Approximate values from a learned model for possibly hypothetical materials.

ML-r2SCAN run on amorphous Ti34C31Ca24Ta11 alloy (remark: a learned potential made the glass) finished: density = 4.40 g/cm³
ML-r2SCAN+rVV10 run on a-Ta2O5-Nb2O5-ZrO2 (molar ratio 38.8:26.4:34.7) (remark: a learned potential made the glass) finished: density = 6.08 g/cm³
ML-r2SCAN+rVV10 run on amorphous Zr68Ga27P3In2 oxide (remark: a learned potential made the glass) finished: density = 5.33 g/cm³
ML-r2SCAN+rVV10 run on a-As68S19Y13 (remark: a learned potential made the glass) finished: density = 4.62 g/cm³
ML-r2SCAN+rVV10 run on a-TiO2-ZrO2-HfO2 (34 mol% ZrO2 and 18 mol% HfO2, balance TiO2) (remark: a learned potential made the glass) finished: density = 5.56 g/cm³
ML-r2SCAN+rVV10 run on a-Hf0.72La0.22Zr0.06O1.54N0.23 (remark: a learned potential made the glass) finished: density = 8.54 g/cm³
ML-r2SCAN+rVV10 run on a-Se64Sb20S13Ge3 (remark: a learned potential made the glass) finished: density = 4.53 g/cm³
ML-r2SCAN+rVV10 run on a-Te61Nb30S9 (remark: a learned potential made the glass) finished: density = 5.50 g/cm³
ML-r2SCAN+rVV10 run on a-SnO2-Al2O3-MgO (molar ratio 63.5:17.6:18.8) (remark: a learned potential made the glass) finished: density = 5.36 g/cm³
ML-r2SCAN+rVV10 run on amorphous As59Sn21Sb5Te15 (remark: a learned potential made the glass) finished: density = 5.63 g/cm³
ML-r2SCAN+rVV10 run on amorphous Ga50In37Si13 oxide (remark: a learned potential made the glass) finished: density = 5.48 g/cm³
ML-r2SCAN+rVV10 run on a-B0.81Si0.12Ca0.07O0.88N0.43 (remark: a learned potential made the glass) finished: density = 2.12 g/cm³
ML-r2SCAN+rVV10 run on a-TeO2-GeO2-TiO2-Al2O3 (molar ratio 52.3:24.6:20.5:2.6) (remark: a learned potential made the glass) finished: density = 4.82 g/cm³
ML-r2SCAN run on amorphous W73Ti27 alloy (remark: a learned potential made the glass) finished: density = 14.96 g/cm³
ML-r2SCAN+rVV10 run on amorphous Fe56Mg26Pb18 oxide (remark: a learned potential made the glass) finished: density = 5.60 g/cm³
ML-r2SCAN+rVV10 run on a-Hf0.7Si0.3O1.5N0.33 (remark: a learned potential made the glass) finished: density = 7.59 g/cm³
ML-r2SCAN+rVV10 run on amorphous B2O3/Al2O3-doped SiO2 (7.8 mol% B2O3 and 3.9 mol% Al2O3) (remark: a learned potential made the glass) finished: density = 2.17 g/cm³
ML-r2SCAN+rVV10 run on amorphous Ge43In22Se19Nb16 (remark: a learned potential made the glass) finished: density = 5.95 g/cm³
ML-r2SCAN+rVV10 run on amorphous Al66Hf22Zr12 oxide (remark: a learned potential made the glass) finished: density = 5.22 g/cm³
ML-r2SCAN+rVV10 run on amorphous Zn76Y24 oxide (remark: a learned potential made the glass) finished: density = 5.44 g/cm³
ML-r2SCAN run on amorphous Fe68B21Y11 (remark: a learned potential made the glass) finished: density = 6.64 g/cm³
ML-r2SCAN+rVV10 run on amorphous Ta80Sb10Si10 oxide (remark: a learned potential made the glass) finished: density = 6.81 g/cm³
ML-r2SCAN+rVV10 run on a-SiO2-HfO2 (42 mol% HfO2, balance SiO2) (remark: a learned potential made the glass) finished: density = 4.92 g/cm³
ML-r2SCAN run on amorphous Zr80Nb13Ta7 alloy (remark: a learned potential made the glass) finished: density = 7.29 g/cm³
ML-r2SCAN+rVV10 run on a-HfO2-SiO2-Al2O3 (molar ratio 43.4:42.3:14.3) (remark: a learned potential made the glass) finished: density = 5.25 g/cm³
ML-r2SCAN+rVV10 run on a-SnO2-CaO-PbO (molar ratio 66:30:4) (remark: a learned potential made the glass) finished: density = 5.70 g/cm³
ML-r2SCAN+rVV10 run on amorphous Al56Se44 oxynitride with 38% N (remark: a learned potential made the glass) finished: density = 3.93 g/cm³
ML-r2SCAN+rVV10 run on a-Se61Zn32Sb7 (remark: a learned potential made the glass) finished: density = 4.88 g/cm³
ML-r2SCAN+rVV10 run on a-Y0.61Hf0.39O0.2N0.99 (remark: a learned potential made the glass) finished: density = 6.97 g/cm³
ML-r2SCAN+rVV10 run on a-Si0.73Y0.27O0.75N0.75 (remark: a learned potential made the glass) finished: density = 3.56 g/cm³
ML-r2SCAN+rVV10 run on amorphous Si37Zn34Ge17In12 oxide (remark: a learned potential made the glass) finished: density = 4.11 g/cm³
ML-r2SCAN+rVV10 run on amorphous Si37Ta24Te20Al19 oxide (remark: a learned potential made the glass) finished: density = 4.42 g/cm³